Surrogate-model predictions:

Mg$_3$Ag$_{12}$BRu$_4$Au$_{15}$ (Pmc2$_1$, no. 26) by ML-r2SCAN => bulk elastic modulus 132 GPa
Na$_2$NdHf$_7$N$_{11}$ (P1, no. 1), (1$\bar{1}$0) surface plane by ML-r2SCAN => specific surface energy 1.3 J m⁻²
Ge$_2$WO$_6$ (P4$_2$/mnm, no. 136), (001) surface plane by ML-r2SCAN => valence band maximum below the vacuum level 5.0 eV
EuPdTl$_2$ (Cmcm, no. 63), (010) surface plane by ML-r2SCAN => work function Φ 3.0 eV